# Machine-learning estimates for known or invented materials

With ML-r²SCAN+U, we obtain for LiSbP2O7 in C2 an energy of formation of -2.23 eV/atom.
Calculations on a BaTe₃(001)/cubic HfO₂(111) heterostructure with ML-r²SCAN+rVV10 with HSE06 band edges yield a valence offset (film less substrate) of 1.56 eV.